Calculated results with some random noise added

zircon-type hafnium silicate, Si-Si pair (Si_Hf–Si_Hf) / approximate DFT-HSE06 (remark: some electrons of Si_Hf–Si_Hf(-4) may be the host's own; Si_Hf–Si_Hf(-4) may not be converged) / (-2/-4) charge transition level above the VBM: 7.36 eV
quartz (silica) in #154, Ge-C pair (Ge_Si–C_O) / approximate DFT-HSE06 (remark: C_O–Ge_Si can rearrange into a lower defect) / pairing energy (positive if bound) for Fermi energy at the conduction band edge: 0.16 eV
HfO2 in Pca21, Ti on Hf's site next to a vacancy of O / approximate DFT-HSE06 / pairing energy (positive if bound) for Ti_Hf^-1 + V_O^0 → (Ti_Hf-V_O)^-1: 0.45 eV
β-silicon nitride, P-for-Si substitution (P_Si) / approximate DFT-HSE06 (remark: some electrons of P_Si(-3) may be the host's own) / (-1/-3) charge transition level above the VBM: 4.2 eV
θ-aluminum oxide in #12, H interstitial migration, singly positive / approximate DFT-r2SCAN / migration barrier height along [0 1 0]: 0.25 eV
rutile tin dioxide in #136, Pt interstitial migration, doubly positive / approximate DFT-HSE06 / migration barrier height along [0 0 1]: 1.35 eV
wurtzite aluminum nitride, Ti-Hf pair (Ti_Al–Hf_Al) / approximate DFT-HSE06 / pairing energy (positive if bound) for neutral defects: 0.72 eV
diamond cubic Si in Fd-3m, Ge on Si's site next to interstitial F / approximate DFT-HSE06 / pairing energy (positive if bound) for Fermi energy at the valence band edge: 0.08 eV
zinc-blende boron arsenide in #216, Ti interstitial migration, net charge 0, unpaired electrons: 2 / approximate DFT-HSE06 / E_m (3D): 3.46 eV
HfZrO4 (HZO) in #7, Si-La pair (Si_Hf–La_Hf), an ordered alloy / approximate DFT-HSE06 (remark: some electrons of La_Hf–Si_Hf(-3) may be the host's own; some electrons of Si_Hf(-2) may be the host's own) / pairing energy (positive if bound) for Fermi energy at the conduction band edge: -0.11 eV
4H-silicon carbide in #186, Sc-C pair (Sc_Si–C_Si) / approximate DFT-HSE06 / (+1/0) charge transition level below the CBM: 3.35 eV
ZB gallium arsenide, Zn-Cu pair (Zn_Ga–Cu_Ga) / approximate DFT-HSE06 / pairing energy (positive if bound) for Cu_Ga^0 + Zn_Ga^-1 → (Cu_Ga-Zn_Ga)^-1: 0.03 eV
A-type lanthana, C-for-O substitution (C_O) / approximate DFT-HSE06 (remark: the host may rearrange around C_O(+2)) / (+2/0) charge transition level above the VBM: 2.86 eV
anatase titanium dioxide in #141, K interstitial migration, singly positive / approximate DFT-HSE06 / E_m (3D): 0.97 eV
zinc-blende InP in F-43m, Se on P's site next to Sn on In's site / approximate DFT-HSE06 / pairing energy (positive if bound) for Fermi energy at the conduction band edge: -0.56 eV
molybdenite (molybdenum disulphide) in #194, H-O pair (H_i–O_S) / approximate DFT-HSE06 / pairing energy (positive if bound) for Fermi energy at mid-gap: 0.98 eV
hexagonal germania, B-for-Ge substitution (B_Ge) / approximate DFT-HSE06 / (0/-1) charge transition level above the VBM: 2.67 eV
diamond-cubic carbon in #227, Ar interstitial migration, net charge 0 / approximate DFT-HSE06 (remark: At the highest saddle the closed shell isn't the lowest electronic state) / E_m (3D): 3.36 eV
bulk 2H-tungsten diselenide in #194, Ni interstitial migration, net charge 0 / approximate DFT-HSE06 / migration barrier within the (0 0 1) plane: 1.58 eV
beta-gallium(III) oxide in #12, H-Si pair (H_i–Si_Ga) / approximate DFT-HSE06 / pairing energy (positive if bound) for Si_Ga^+1 + H_i^+1 + 2 e⁻ → (Si_Ga-H_i)^0: 0.04 eV
Y2O3 in Ia-3, Ga migration by the vacancy mechanism, bixbyite, on Y's site, paired with a vacancy of Y, charge -3 / approximate DFT-r2SCAN / E_m (3D): 2.1 eV
monoclinic zirconium dioxide in #14, Ti-Si pair (Ti_Zr–Si_Zr) / approximate DFT-HSE06 (remark: the host may rearrange around Si_Zr–Ti_Zr(+2)) / (+2/+1) charge transition level above the VBM: 0.55 eV
bixbyite indium(III) oxide, Sn-Si pair (Sn_In–Si_In) / approximate DFT-HSE06 / pairing energy (positive if bound) for Si_In^+1 + Sn_In^+1 → (Si_In-Sn_In)^+2: 0.16 eV
MgO in Fm-3m, B on Mg's site next to Ga on Mg's site / approximate DFT-HSE06 (remark: B_Mg–Ga_Mg(-2) has rearranged away from the named sites) / pairing energy (positive if bound) for B_Mg^-1 + Ga_Mg^-1 → (B_Mg-Ga_Mg)^-2: 1.43 eV